La2MnZn3Cu3P2O6 (space group P3m1), at 300 K by ML-r²SCAN -> frequency below which heat is carried (50%) 48.8 cm-1
Y3Nb5O12 (space group Ia-3d, #230), at 300 K by ML-r²SCAN -> frequency below which heat is carried (50%) 58.1 cm-1
Ba3FeNbO7 (space group I4mm, #107), at 300 K by ML-r2SCAN+U -> frequency below which heat is carried (50%) 57.4 cm-1
SrZn3AgBi5S12 (space group F-43m), at 300 K by ML-r²SCAN -> frequency below which heat is carried (50%) 23.3 cm-1
SrPdTeO6 (space group P312, #149), at 300 K by ML-r²SCAN -> frequency below which heat is carried (50%) 76.3 cm-1
Fr2Cu2TiSe4 (space group P42/mcm, #132), at 300 K by ML-r2SCAN+rVV10 -> frequency below which heat is carried (50%) 29.9 cm-1
Ba3Bi2 (space group P-3m1, #164), at 300 K by ML-r2SCAN+rVV10 -> frequency below which heat is carried (50%) 24.7 cm-1
K4WO5 (space group P-1, #2), at 300 K by ML-r²SCAN -> frequency below which heat is carried (50%) 38.8 cm-1
Lu2MgCrO6 (space group P21/c, #14), at 300 K by ML-r2SCAN+U -> frequency below which heat is carried (50%) 56.6 cm-1
Mg2MnMoO6 (space group R3, #146), at 300 K by ML-r2SCAN+U -> frequency below which heat is carried (50%) 73.3 cm-1
Cu4Pd2S9O36 (space group Pna21), at 300 K by ML-r2SCAN+U -> frequency below which heat is carried (50%) 39.1 cm-1
Sc4Te2P2S9 (space group Immm, #71), at 300 K by ML-r²SCAN -> frequency below which heat is carried (50%) 37.3 cm-1
Ge2As2S7 (space group Pm-3m, #221), at 300 K by ML-r2SCAN+rVV10 -> frequency below which heat is carried (50%) 35.9 cm-1
Pt2Ga2AsSe3 (space group C2, #5), at 300 K by ML-r²SCAN -> frequency below which heat is carried (50%) 35.3 cm-1
Ba3Cr4Co6P8S24O10 (space group P-1, #2), at 300 K by ML-r2SCAN+U -> frequency below which heat is carried (50%) 33.4 cm-1
Mn(SO3)2 (space group P21/c, #14), at 300 K by ML-r2SCAN+U -> frequency below which heat is carried (50%) 61.9 cm-1